# Machine-learning estimates for known or invented materials

[ML-r2SCAN+rVV10] a-HfO2-La2O3-WO3 (16.3 mol% WO3 and 8.7 mol% La2O3, balance HfO2) (remark: a learned potential made the glass): formation energy = -3.5 eV/atom
[ML-r2SCAN+rVV10] Tm2Th3Mn12P13 (space group Cc) (remark: without LO-TO splitting): highest zone-center phonon = 389 cm-1
[ML-DFT-r2SCAN] a-Mg0.68La0.22Si0.1OxNy (N/(N+O) = 0.43) (remark: a learned potential made the glass): static dielectric constant = 16
[ML-DFT-r2SCAN] hexagonal Sr3Zr5ScAg12S15 (space group P6_3/mcm): formation energy = -1.2 eV/atom